All values below are estimates from a machine-learned model of what the named method would give, not calculations or measurements. Some random noise has been added.

ML-estimated DFT-r2SCAN predicts the segregation energy per dopant atom for an interstitial Pt atom placed at the TaGe2-on-Si(001) interface (remark: an idealized interface) to be -2.2 eV.
At the ML-estimated DFT-r2SCAN level, the work of separation (relaxed, with the impurity staying on whichever surface gives the lower energy) for Bi(0001) in contact with Pd2Si(0001) (Fe2P type) across an interface containing a sheet density of 9.7e14 N atoms per cm² (remark: not checked against measurements) is 0.1 J m-2.
Result for a single Ni interstitial at the Si(110) face beneath a layer of WGe2 (remark: an idealized interface), ML-estimated DFT-r2SCAN level, interfacial dopant segregation energy: -1.4 eV.
Applied to the complex formed when one Ni atom in an interstitial position joins a vacancy decorated with two Be on adjacent substitutional sites in Si (remark: all defects neutral), ML-estimated DFT-HSE06 gives the binding energy of the added interstitial as 2.40 eV.
Estimated binding energy (positive if they attract) (between neutral defects) for a nearest-neighbor Re_W–S_i pair in 2H-tungsten disulfide (ML-estimated DFT-HSE06): 0.6 eV.
The predicted pair binding energy (neutral pair from neutral constituents, positive means attraction) for the B–Ru complex (B_i–Ru_i) in zinc-blende GaP, using ML-estimated DFT-HSE06, is 2.0 eV.
[ML-estimated DFT-r2SCAN] The interface segregation energy for the Hf5Ga3/SiGe(001) heterointerface hosting the Ga-on-Si substitution (remark: an idealized interface) is -0.9 eV.
The ML-estimated DFT-HSE06 value of the complex binding energy (neutral pair from neutral constituents, energy released on pairing) for an aluminum–cadmium defect pair (Al_Ge–Cd_Ge) in zinc blende GeSi (chemically ordered alloy) is 0.7 eV.
Checked the ML-estimated DFT-r2SCAN work of adhesion (energy per area to part the interface into relaxed surfaces, leaving the impurity where the energy is lower) for Sr(001) on LaScO3(100) (orthorhombic perovskite type) with a sheet density of 1.1e15 Cr atoms per cm² where the two meet (remark: not checked against measurements) and got 0.76 J m-2.
At the ML-estimated DFT-HSE06 level, the E_bind for neutral defects (isolated defects minus complex) for the P_O-Fe_La associate in rhombohedral AlLaO3 (R-3c) is about 2.57 eV.
